These calculated values have been blurred a little, so none is exact

When a B atom occupying a Si site beside a B atom occupying a C site in beta-SiC is calculated with approximate HSE06, the binding energy for E_F pinned at the valence band's top is 1.58 eV.
We ran approximate HSE06 on W occupying one Hf site and substitutional C on the O site side by side in Hf0.5Zr0.5O2 in hafnia's polar orthorhombic form, with Hf and Zr in alternate (001) planes (remark: some electrons of C_O–W_Hf(-4) may be the host's own) and found that its energy released by the reaction C_O(-2) + W_Hf(-2) → C_O–W_Hf(-4) is 0.54 eV.
We ran approximate HSE06 on the P_Te-H_i complex in ZnTe [F-43m] and found that its reaction energy gain for P_Te(-1) + H_i(-1) → P_Te–H_i(-2) is 0.01 eV.
When a nearest-neighbor pair of a missing N atom and Ge replacing a Si atom in β-Si3N4 is calculated with approximate HSE06, the binding energy (positive if they attract) (Ge_Si(0) + v_N(0) → Ge_Si–v_N(0)) is 1.25 eV.
We ran approximate HSE06 on the nearest-neighbour pair of substitutional N on the O site and a single N atom replacing O in rhombohedral LaAlO3 [R-3c] and found that its binding energy (positive if they attract) (between neutral defects) is 0.59 eV.
When the interstitial O atom in the 0 charge state in GaP (zinc-blende) is calculated with approximate r2SCAN, the migration barrier (in all three dimensions) is 2.43 eV.
When He migration by the interstitial mechanism in W [Im-3m] (bcc) is calculated with approximate r2SCAN, the migration energy (in all three dimensions) is 0.18 eV.
We ran approximate HSE06 on a missing aluminum atom next to a vacancy on the nitrogen site in wurtzite AlN (remark: v_Al can rearrange into a lower defect) and found that its binding energy (positive if they attract) (v_Al(+1) + v_N(+1) → v_Al–v_N(+2)) is 2.62 eV.
We ran approximate r2SCAN on Zr_Ta bound to a nearest-neighbour Ta vacancy in TaN (WC-type) and found that its energy barrier for diffusion (excluding formation) (in all three dimensions) is 3.97 eV.
When vacancy-mediated Al diffusion in GaN [P63mc] (wurtzite, on Ga's site, paired with a vacancy of Ga, charge -3) is calculated with approximate r2SCAN, the kinetic barrier to long-range diffusion (within the (0 0 1) plane) is 2.49 eV.
We ran approximate HSE06 on the Ga_Si-C_i complex in silicon and found that its stabilization energy of the pair in Ga_Si(-1) + C_i(+1) → Ga_Si–C_i(0) is 0.58 eV.
When N in interstitial configuration carrying total charge -1 in SnO [P4/nmm] (tetragonal) is calculated with approximate r2SCAN (remark: In r2SCAN a form with the displaced host atom further from the guest, or the host further rearranged, lies up to 0.5 eV below the lowest compact form), the long-range migration barrier (within the (0 0 1) plane) is 1.53 eV.
We ran approximate HSE06 on the nearest-neighbour configuration of S at a site normally held by O and substitutional In on the Hf site in monoclinic HfO2 (remark: a level of In_Hf–S_O may be missing) and found that its fixed-charge binding energy for In_Hf(-1) + S_O(+4) → In_Hf–S_O(+3) is 1.9 eV.
We ran approximate r2SCAN on Zr(i) in charge state +4 in rutile SnO2 and found that its energy barrier for diffusion (excluding formation) (along [0 0 1]) is 1.09 eV.
We ran approximate HSE06 on the La_Ca-La_Ca pair in fluorite CaF2 and found that its (+2/+1) level measured from the valence band maximum is 7.71 eV.
We ran approximate HSE06 on a nearest-neighbor pair of P in place of one Te atom and a Na_Cd substitution in sphalerite-type CdTe (remark: the host may rearrange around Na_Cd–P_Te(+2); the host may rearrange around P_Te(+1)) and found that its stabilization energy of the pair in Na_Cd(-1) + P_Te(+1) + 2 h⁺ → Na_Cd–P_Te(+2) is 1.2 eV.
When Al at a Zn site paired with a H interstitial in cubic ZnSe is calculated with approximate HSE06, the (+2/0) level measured from the valence band maximum is 0.96 eV.
When the F_O-N_O pair in monoclinic ZrO2 is calculated with approximate HSE06 (remark: F_O–N_O(+6) may not be converged), the pair binding energy at total charge +6 is -0.73 eV.
When Y on the In site paired with a In vacancy with charge -3 in In2O3 [Ia-3] (bixbyite) is calculated with approximate r2SCAN, the activation energy for migration (in all three dimensions) is 1.82 eV.
We ran approximate HSE06 on the nearest-neighbour configuration of B substituting for C and Sn at a site normally held by C in cubic diamond (C) and found that its fixed-charge binding energy (q = -1) is -0.91 eV.
We ran approximate HSE06 on Ge on Al's site next to La on Al's site in α-Al2O3 and found that its binding energy of the pair in charge state +2 is -0.25 eV.
We ran approximate r2SCAN on interstitial Pd carrying total charge 0 in WS2 [P63/mmc] (bulk 2H) and found that its migration barrier (within the (0 0 1) plane) is 0.81 eV.
When C on O's site next to F on O's site in low quartz (SiO2) is calculated with approximate HSE06 (remark: C_O–F_O(0) has rearranged away from the named sites; the host may rearrange around F_O(0)), the neutral binding energy is 4.76 eV.
When a Zn_Ga substitution beside S replacing an O atom in beta-Ga2O3 is calculated with approximate HSE06, the (+3/+1) level measured from the valence band maximum is 1.23 eV.